crystal	functional	remark	εs
22.7Nb2O5-41.7HfO2-35.6ZrO2 glass (mol%)	ML-r2SCAN	a learned potential made the glass	22
amorphous N64Zr18Ca18 oxide	ML-r2SCAN	a learned potential made the glass	10
52Bi2O3·32Ga2O3·16Y2O3 glass	ML-r2SCAN	a learned potential made the glass	20
34.9B2O3-23.8Al2O3-41.3BaO glass (mol%)	ML-r2SCAN	a learned potential made the glass	8
Si58H42 glass (ρ = 1.704 g/cm³)	ML-r2SCAN	a learned potential made the glass	9
amorphous Mg54La26Hf20 oxide	ML-r2SCAN	a learned potential made the glass	17
amorphous Sb19Ag11Ge18Se52	ML-r2SCAN	a learned potential made the glass	21
Al0.81Ba0.19O0.688N0.478 glass	ML-r2SCAN	a learned potential made the glass	11